Estimated by a model fitted to DFT

zinc-blende InP, nearest-neighbor pair of W in place of one In atom and As substituting for In by ML-estimated HSE06 (remark: shallow levels aren't counted) -> (+1/0) level measured from the valence band maximum 1.28 eV
cubic Sc2O3, Hf on Sc's site next to P on O's site by ML-estimated HSE06 (remark: shallow levels aren't counted) -> 0/-2 ionization level above the VBM 5.34 eV
bulk 2H-MoS2, substitutional F on the S site directly beside Zr on the Mo sublattice by ML-predicted HSE06 -> energy lowering upon pairing, F_S(+1) + Zr_Mo(-2) → F_S–Zr_Mo(-1) 1.56 eV
3C-SiC (F-43m), Al_Si-Au_C pair by surrogate HSE06 -> neutral binding energy 1.91 eV
wurtzite AlN, Cl on N's site next to interstitial N by ML-estimated HSE06 -> binding energy of the complex formed via Cl_N(+1) + N_i(-3) → Cl_N–N_i(-2) 3.02 eV
monoclinic HfO2, O-site P with an adjacent O vacancy carrying total charge +1 by ML-predicted r2SCAN -> migration barrier 2.61 eV
germanium, complex of Bi at a Ge site and Re replacing a Ge atom by surrogate HSE06 -> binding energy (Fermi level at the conduction band's bottom) 0.61 eV
C (Fd-3m), substitutional Be on the C sublattice next to a Lu atom occupying a C site by ML-HSE06 (remark: shallow levels aren't counted) -> position of the +1/0 level above the VBM 1.53 eV
wurtzite BeO, Ge on Be's site next to a vacancy of O by ML-predicted HSE06 (remark: shallow levels aren't counted) -> 0/-1 ionization level above the VBM 7.1 eV
wurtzite GaN, O_N-Y_Ga complex by surrogate HSE06 -> Fermi-level-dependent binding energy at the valence band's top 0.45 eV
MgO (Fm-3m), nearest-neighbor pair of an extra, interstitial Co atom and O replacing a Mg atom by ML-estimated HSE06 -> stabilization energy of the pair in O_Mg(-1) + Co_i(+1) → O_Mg–Co_i(0) 2.94 eV
zinc-blende ZnSe (F-43m), lithium interstitial beside copper in place of one zinc atom by ML-predicted HSE06 -> charge-conserving binding energy for Cu_Zn(0) + Li_i(+1) → Cu_Zn–Li_i(+1) 0.22 eV